Neural-network predictions for possibly hypothetical materials.

- Sc₄GeN₅ (I4/m): ML-r²SCAN room-temperature resistivity 43.3 micro-ohm cm
- CaZnSi5IrW4 (I-4m2): ML-PBEsol room-temperature resistivity 66 micro-ohm cm
- Pu₄GeSe₃ (I4/mmm): ML-r²SCAN room-temperature resistivity 66 micro-ohm cm
- Zr2AuGe2 (P2/m): ML-r²SCAN room-temperature resistivity 54 micro-ohm cm
- Y3Rh3Pd8 (R-3): ML-r²SCAN room-temperature resistivity 50 micro-ohm cm
- Sc₂RuZnC (P4/mmm): ML-PBEsol + SOC room-temperature resistivity 24.6 micro-ohm cm
- In₂Cu₂₇Ni₃Pd₁₂ (P4/mmm): ML-r²SCAN room-temperature resistivity 4.7 micro-ohm cm
- YMg4Zn (Pmma): ML-PBEsol + SOC room-temperature resistivity 28.5 micro-ohm cm
- CuCoSe₄ (P2/m): ML-r²SCAN room-temperature resistivity 55 micro-ohm cm
- HoHfB4 (Cmmm): ML-r²SCAN room-temperature resistivity 12.3 micro-ohm cm
- BiRuO5 (C2/c): ML-r²SCAN room-temperature resistivity 82 micro-ohm cm
- Fe₂Be (Cmcm): ML-r²SCAN room-temperature resistivity 12.8 micro-ohm cm
- PaUTi (C2/m): ML-r²SCAN room-temperature resistivity 48 micro-ohm cm
- Ta₅Ti₅Sn₆B₂ (P6̄m2): ML-r²SCAN room-temperature resistivity 43.1 micro-ohm cm
- La3Sc11Sb12P2 (Pmmn): ML-PBEsol + SOC room-temperature resistivity 43.8 micro-ohm cm
- Zn₃Te₂Pd₁₃Pt₁₂ (P2): ML-r²SCAN room-temperature resistivity 39.3 micro-ohm cm
- YFe₈Al₄ (I4/mmm): ML-PBEsol room-temperature resistivity 35.8 micro-ohm cm
- Zr₂Sb₃ (Immm): ML-r²SCAN room-temperature resistivity 37.2 micro-ohm cm
- ZrHf2C3 (P-3m1): ML-PBEsol room-temperature resistivity 12.8 micro-ohm cm
- TbMn2CuSb3 (P-4): ML-r²SCAN room-temperature resistivity 67 micro-ohm cm
- Mg₄Rh₇As₆ (Im3̄m): ML-r²SCAN room-temperature resistivity 60 micro-ohm cm
- Nb₂ZnAl₇ (Amm2): ML-r²SCAN room-temperature resistivity 23.5 micro-ohm cm
- Mg₄ZnCd₉ (Pm3̄m): ML-r²SCAN room-temperature resistivity 10.6 micro-ohm cm
- SrPd₃As₂ (C2/m): ML-PBEsol + SOC room-temperature resistivity 77 micro-ohm cm